RbBr·2H2O in P21/c, H vacancy | ML-r2SCAN+rVV10 with HSE06 band edges (remark: further charges may be stable) | transition level above valence band (0/-1): 2.00 eV
triclinic Ca2BaSi3O9 in No. 2, V_O center | ML-r2SCAN with HSE06 band edges (remark: further charges may be stable) | transition level above valence band (0/-1): 6.32 eV
monoclinic OBeS2 in No. 9, Be_S center | ML-hybrid DFT (HSE06) (remark: further charges may be stable) | transition level above valence band (0/-1): 1.95 eV
CsKAu4F14 in C2/c, F vacancy | ML-DD-RSH-CAM (remark: further charges may be stable) | transition level above valence band (0/-1): 6.58 eV
triclinic C7H12O4 in No. 2, As_O center | ML-r2SCAN with HSE06 band edges (remark: further charges may be stable) | transition level above valence band (0/-1): 3.91 eV
ZnGeP2 in I-42d, N on P's site | ML-hybrid DFT (HSE06) (remark: further charges may be stable) | transition level above valence band (0/-1): 1.74 eV
tetragonal AuCsGeS4 in No. 136, V_Ge center | ML-hybrid DFT (HSE06) (remark: further charges may be stable) | transition level above valence band (0/-1): 1.94 eV
GaTeCl in Pnnm, N on Te's site | ML-DD-RSH-CAM (remark: further charges may be stable) | transition level above valence band (0/-1): 1.03 eV
monoclinic SrP2O6 (strontium metaphosphate) in No. 15, O_i center | ML-r2SCAN with HSE06 band edges (remark: further charges may be stable) | transition level above valence band (0/-1): 2.94 eV
tetragonal AgInSe2 (AISe) in No. 122, In_Se center | ML-r2SCAN with HSE06 band edges (remark: further charges may be stable) | transition level above valence band (0/-1): 1.08 eV
triclinic NiZn4Se5 in No. 1, Se_Zn center | ML-hybrid DFT (HSE06) (remark: further charges may be stable) | transition level above valence band (0/-1): 1.35 eV
hexagonal InN (indium mononitride) in No. 186, N_i center | ML-DFT (r2SCAN) (remark: further charges may be stable) | transition level above valence band (0/-1): 1.12 eV
Ag5SbS4 in Immm, Cd on Ag's site | ML-r2SCAN+rVV10 with HSE06 band edges (remark: further charges may be stable) | transition level above valence band (0/-1): 0.70 eV
chalcopyrite SnMgP2, V_P center | ML-r2SCAN+rVV10 with HSE06 band edges (remark: further charges may be stable) | transition level above valence band (0/-1): 1.18 eV
tetragonal AlZn2AgTe4 in No. 121, Fe_Zn center | ML-hybrid DFT (HSE06) (remark: further charges may be stable) | transition level above valence band (0/-1): 1.63 eV
trigonal ZnS (zinc monosulfide) in No. 156, Li_Zn center | ML-DD-RSH-CAM (remark: further charges may be stable) | transition level above valence band (0/-1): 0.56 eV
Zn2CO4 in Imma, Zn on C's site | ML-hybrid DFT (HSE06) (remark: further charges may be stable) | transition level above valence band (0/-1): 1.08 eV
KLiZrSe3 in P21/m, C on Se's site | ML-DD-RSH-CAM (remark: further charges may be stable) | transition level above valence band (0/-1): 1.04 eV
hexagonal Rb2Se2 in No. 189, P_Se center | ML-DD-RSH-CAM (remark: further charges may be stable) | transition level above valence band (0/-1): 2.56 eV
Li6La(GaO3)3 in P21/c, Mg on Ga's site | ML-r2SCAN with HSE06 band edges (remark: further charges may be stable) | transition level above valence band (0/-1): 1.46 eV
tetragonal Rb4As2S5 in No. 126, Ru_Rb center | ML-hybrid DFT (HSE06) (remark: further charges may be stable) | transition level above valence band (0/-1): 2.10 eV
SbPS4 in P-1, Cl on S's site | ML-r2SCAN+rVV10 with HSE06 band edges (remark: further charges may be stable) | transition level above valence band (0/-1): 1.64 eV
rhombohedral BiSbTe3 in No. 160, Sn_Bi center | ML-r2SCAN+rVV10 with HSE06 band edges (remark: further charges may be stable) | transition level above valence band (0/-1): 0.00 eV
NaMg4As3 in R-3m, As vacancy | ML-r2SCAN with HSE06 band edges (remark: further charges may be stable) | transition level above valence band (0/-1): 1.67 eV
tetragonal RhBa3O5 in No. 127, Rh_Ba center | ML-r2SCAN with HSE06 band edges (remark: further charges may be stable) | transition level above valence band (0/-1): 1.19 eV
RuTeS in Pbca, Ge on Te's site | ML-r2SCAN+rVV10 with HSE06 band edges (remark: further charges may be stable) | transition level above valence band (0/-1): 0.50 eV
rhombohedral Al2InN3 in No. 146, N_Al center | ML-r2SCAN+rVV10 with HSE06 band edges (remark: further charges may be stable) | transition level above valence band (0/-1): 2.43 eV
orthorhombic GeS2 (germanium disulphide) in No. 43, Zn_Ge center | ML-hybrid DFT (HSE06) (remark: further charges may be stable) | transition level above valence band (0/-1): 1.34 eV
monoclinic SnTiO4 in No. 8, C_O center | ML-r2SCAN with HSE06 band edges (remark: further charges may be stable) | transition level above valence band (0/-1): 2.58 eV
Ag3Zn2SbO6 in R-3c, Mn on Sb's site | ML-r2SCAN with HSE06 band edges (remark: further charges may be stable) | transition level above valence band (0/-1): 0.83 eV
rhombohedral LuTlTe2 in No. 166, As_Te center | ML-hybrid DFT (HSE06) (remark: further charges may be stable) | transition level above valence band (0/-1): 0.00 eV